Every entry in this file is a machine-learned estimate of what the listed functional would return, not a calculated or measured result. Some random noise has been added.

In surrogate HSE06, the association energy (positive if bound) for neutral defects associated with ruthenium at an interstitial site paired with tungsten at an interstitial site (Ru_i–W_i) in cubic zinc sulfide is about 2.42 eV.
Our surrogate HSE06 estimate of the Eb for neutral defects (positive = bound) for Ca on Ge's site next to interstitial Li in alpha-quartz GeO2 (P3121) is 5.5 eV.
What does surrogate HSE06 give for the pair binding energy for neutral defects (isolated defects minus complex) of an oxygen interstitial complexed with platinum at the aluminum position in rhombohedral perovskite lanthanum aluminate? about -0.3 eV.
Within the surrogate HSE06 approximation, the binding energy of the complex (neutral pair from neutral constituents, isolated defects minus complex) for Te on As's site next to interstitial H in zinc-blende GaAs (F-43m) takes the value 0.37 eV.
Going by surrogate HSE06, the binding energy (positive if they attract) (between neutral defects) for Ge replacing Al neighboring a native O interstitial in alpha-Al₂O₃ should be 3.68 eV.
The table lists the surrogate HSE06 binding energy of the complex for neutral pair from neutral constituents (positive = bound) for the C_F-Pd_i complex in fluorite calcium fluoride as 5.0 eV.
In surrogate HSE06, the pairing energy (energy released on pairing) for neutral defects associated with a pair made of a bromine substitutional on arsenic and a bismuth substitutional on indium in CuAu-type In0.5Ga0.5As (chemically ordered alloy) is 0.8 eV.
Within the surrogate HSE06 approximation, the binding energy E<sub>b</sub> (positive = bound) for neutral defects for the nickel-oxygen pair (Ni<sub>Ti</sub>–O<sub>i</sub>) in antiferrodistortive SrTiO<sub>3</sub> takes the value 0.5 eV.
The entry for Bi on Si's site next to Cu on Si's site in 3C-SiC (F-43m) records the surrogate HSE06 E_bind for neutral pair from neutral constituents (energy cost of separating the pair) as 2.20 eV.
The binding energy E<sub>b</sub> (isolated defects minus complex) for neutral pair from neutral constituents for the hydrogen–vacancy complex (H<sub>O</sub>–V<sub>O</sub>) in zircon (ZrSiO<sub>4</sub>), according to surrogate HSE06, is 1.8 eV.
With the surrogate HSE06 functional, the neutral-pair binding energy (positive when the pair is more stable than its separate neutral parts) for single-layer MoS2 with substitutional antimony on the S site sitting right next to one vanadium atom adsorbed on the sheet works out to 0.94 eV.
